ML-HSE06 hybrid DFT gives Cr$_{3}$Ni(OH)$_{6}$Cl$_{2}$ (R$\bar{3}$m) an index of refraction (n) of 1.78.
ML-HSE06, on the structure from r2SCAN+U, of the electrons alone, at long wavelengths predicts that SrNi$_{4}$O$_{8}$ (R$\bar{3}$m) has an index of refraction (n) of 2.35.
ML-r2SCAN meta-GGA predicts that In4Hf3O12 (P-1) has an index of refraction (n) of 2.12.
ML-HSE06 hybrid DFT gives Cs$_{2}$AcBiSe$_{4}$ (P2/m) an index of refraction (n) of 2.45.
ML-r2SCAN+U and HSE06 gives WFe$_{3}$O$_{5}$ (Cmcm) an index of refraction (n) of 2.50.
ML-HSE06 hybrid DFT predicts that Na7ScGeBr6Cl6 (P2) has an index of refraction (n) of 1.72.
ML-r2SCAN meta-GGA predicts that Sr2Zn3GeB2O9 (P21/c) has an index of refraction (n) of 1.80.
ML-r2SCAN meta-GGA predicts that K$_{2}$Ag$_{2}$MnS$_{4}$ (Fddd) has an index of refraction (n) of 2.65.
ML-HSE06 hybrid DFT predicts that Ba$_{3}$MgCa$_{2}$Mo$_{2}$O$_{12}$ (P$\bar{4}$m2) has an index of refraction (n) of 2.04.
ML-HSEsol, of the electrons alone, at long wavelengths gives Be$_{3}$AlAsS$_{3}$ (Pmn2$_{1}$) an index of refraction (n) of 2.37.
ML-r2SCAN meta-GGA predicts that BaSrSiO4 (P212121) has an index of refraction (n) of 1.80.
ML-r2SCAN meta-GGA gives V$_{4}$Sr$_{3}$Ge$_{2}$N$_{6}$ (C2/m) an index of refraction (n) of 3.84.
ML-HSE06 hybrid DFT predicts that NaAlO2 (P63/mmc) has an index of refraction (n) of 1.68.
ML-HSE06 hybrid DFT gives Tl2PaTe3 (C2/m) an index of refraction (n) of 2.96.
ML-HSE06 hybrid DFT predicts that MgMn$_{2}$CdSe$_{2}$S$_{2}$ (I$\bar{4}$2m) has an index of refraction (n) of 2.22.
ML-HSE06 hybrid DFT gives Sn$_{2}$SiO$_{6}$ (C2/c) an index of refraction (n) of 1.75.
ML-r2SCAN meta-GGA predicts that FrCs$_{2}$Ba$_{3}$Y$_{3}$O$_{9}$ (P2$_{1}$/m) has an index of refraction (n) of 1.95.
ML-HSE06 hybrid DFT gives RbScO2 (Pna21) an index of refraction (n) of 1.70.
ML-r2SCAN meta-GGA gives Rb$_{3}$AuBi$_{4}$ (P2$_{1}$/c) an index of refraction (n) of 3.29.
ML-HSE06 hybrid DFT gives Sr$_{3}$CuPtO$_{6}$ (C2/c) an index of refraction (n) of 2.05.
ML-HSE06, of the electrons alone, at long wavelengths gives Dy2MnSbO7 (Imma) an index of refraction (n) of 2.06.
ML-r2SCANh, of the electrons alone, at long wavelengths gives Si$_{37}$C$_{35}$ (P3m1) an index of refraction (n) of 2.59.
ML-r2SCAN and HSE06 gives CaAl$_{4}$O$_{7}$ (monocalcium dialuminate) (Pmn2$_{1}$) an index of refraction (n) of 1.597.
ML-HSE06 hybrid DFT gives Ag$_{2}$TiTeO$_{6}$ (R3) an index of refraction (n) of 2.10.
ML-HSE06 hybrid DFT gives CuCrO$_{4}$ (cupric chromate) (P2$_{1}$) an index of refraction (n) of 2.09.
ML-r2SCAN+U and HSE06 predicts that MgIr$_{4}$S$_{12}$ (P1) has an index of refraction (n) of 3.23.
ML-HSE06 hybrid DFT predicts that Cu$_{6}$Yb$_{2}$O$_{7}$ClF$_{3}$ (P3m1) has an index of refraction (n) of 1.94.
ML-r2SCANh, of the electrons alone, at long wavelengths gives Ba$_{2}$Sn$_{2}$Ti$_{3}$GeO$_{12}$ (R3m) an index of refraction (n) of 2.21.
ML-HSE06 hybrid DFT predicts that RbBe$_{2}$(BO$_{3}$)F$_{2}$ (rubidium beryllium borate fluoride) (R32) has an index of refraction (n) of 1.459.
ML-r2SCAN and r2SCAN+rVV10 gives SnGeTeSe (Pmn2$_{1}$) an index of refraction (n) of 4.67.
ML-HSE06 hybrid DFT predicts that Ga2TiO5 (Cmcm) has an index of refraction (n) of 2.03.
ML-HSE06 hybrid DFT predicts that ordered In$_{0.2}$Al$_{0.8}$Sb (Imm2) has an index of refraction (n) of 3.23.